Estimates for ideal, clean interfaces

- Pm3̄m BaMoO₃(100)/Cmce Ba₂PdF₆(100) interface: ML-estimated r2SCAN+rVV10 (remark: this method failed a lab check: work of separation) W_sep 1.51 J/m^2
- P63/mmc Nb2AlC(0001) on I4/mcm Mo2B(211): ML-estimated r2SCAN+rVV10 W_sep 5.53 J/m^2
- R-3m RbHoSe2(0001) on P63/mmc GaS(0001): ML-estimated r2SCAN+rVV10 W_sep 0.2 J/m^2
- Pm3̄m SrTl(110)/I4/mmm Y₂BiO₂(103) interface: ML-estimated r2SCAN+rVV10 W_sep 1.13 J/m^2
- Pm-3m NdCd(110) on R-3m B13C2(01-15): ML-estimated r2SCAN+rVV10 W_sep 3.11 J/m^2
- Fm3̄m TaN(100)/I4̄ Ni₃P(110) interface: ML-estimated r2SCAN+rVV10 W_sep 2.65 J/m^2
- Fm3̄m Rb₂O(100)/P6₃/mmc MoSe₂(0001) interface: ML-estimated r2SCAN+rVV10 W_sep 0.35 J/m^2
- P3̄m1 CaCd₂Sb₂(0001)/C2/m Ga₂O₃(100) interface: ML-estimated r2SCAN+rVV10 W_sep 0.52 J/m^2
- Pmmn TaNi₃(010)/P1̄ Ca₂V₂O₇(101) interface: ML-estimated r2SCAN+rVV10 (remark: this method failed a lab check: work of separation) W_sep 1.68 J/m^2
- CoAl(110)–K-terminated KMgF₃(001) (cubic perovskite structure) interface: ML-estimated r2SCAN+rVV10 (remark: this method failed a lab check: a work of adhesion's change between two substrates) W_sep 0.3 J/m^2
- Fm3̄m ZrB₁₂(110)/P6₃/mmc Ti₃SiC₂(0001) interface: ML-estimated r2SCAN+rVV10 W_sep 5.44 J/m^2
- F-43m CdTe(110) on Ibam Ba2ZnAs2(010): ML-estimated r2SCAN+rVV10 W_sep 0.49 J/m^2
- P-3m1 Ta2C(0001) on Fd-3m YNi2(100): ML-estimated r2SCAN+rVV10 W_sep 4.12 J/m^2
- Im3̄m Mo(110)/P6₃/mmc Ti(101̄0) interface: ML-estimated r2SCAN+rVV10 W_sep 5.48 J/m^2
- Imm2 Cu₂GeTe₃(101)/Pm3̄n V₃Sn(111) interface: ML-estimated r2SCAN+rVV10 W_sep 3.24 J/m^2
- Fm-3m Ir(100) on P63/mmc Os(0001): ML-estimated r2SCAN+rVV10 W_sep 6.1 J/m^2